Properties predicted by machine learning for real and hypothetical materials.

amorphous alumina with a largely disordered Ni$_3$Zr overlayer, interfacial oxygen 2 nm⁻² was studied in ML-r2SCAN meta-GGA (remark: a learned potential made the glass; this method failed a lab check), where its effective work function equals 3.98 eV. amorphous hafnium oxide with a Mo$_3$Ni overlayer was studied in ML-r2SCAN meta-GGA (remark: a learned potential made the glass; this method failed a lab check), where its effective work function equals 3.95 eV.